- orthorhombic Zr-Cu compound ZrCu3 [Pmmn]: ML-DFT-r2SCAN ρ·λ 12.3 ×10⁻¹⁶ Ω m²
- cubic Yb-Pd compound YbPd2 [Fd-3m]: ML-DFT-r2SCAN ρ·λ 14.7 ×10⁻¹⁶ Ω m²
- cubic Ni-Rh-Pt-Al compound NiRhPtAl [F-43m]: ML-DFT-r2SCAN ρ·λ 11.6 ×10⁻¹⁶ Ω m²
- monoclinic La-Pd compound La2Pd [C2/m]: ML-r2SCAN+rVV10 ρ·λ 20.5 ×10⁻¹⁶ Ω m²